Machine-learning estimates, not calculations

Task: estimate the surrogate r2SCAN+rVV10 result for a Li(110)/N-terminated Ti3AlN(001) stack (remark: this method has passed no lab check, and failed one on pairs that react).
Answer: ideal work of separation 1.62 J m⁻²

Task: estimate the surrogate r2SCAN+rVV10 result for P4/mmm FeNi(100) on R-3m RbLuS2(10-14) (remark: this method failed a lab check: work of separation).
Answer: ideal work of separation 1.21 J m⁻²

Task: estimate the surrogate r2SCAN+rVV10 result for P-6m2 LiPd(0001) on P63mc ZnS(10-10) (remark: this method failed a lab check: work of separation).
Answer: ideal work of separation 1.31 J m⁻²

Q: What does surrogate r2SCAN+rVV10 give for hexagonal Mo2GaC(0001)/tetragonal BaAu2O4(110) (remark: this method failed a lab check: work of separation)?
A: The ideal work of separation is 3.87 J m⁻².